Within ML-r²SCAN and r²SCAN+rVV10, orthorhombic Ca3Se2S in #71 is found to have a static permittivity of 11.
Within ML-r2SCAN meta-GGA, amorphous SiO2-B2O3-BaO-Y2O3 (13.6 mol% BaO, 10.2 mol% B2O3 and 3.4 mol% Y2O3, balance SiO2) (remark: a learned potential made the glass) is found to have a static dielectric constant of 5.9.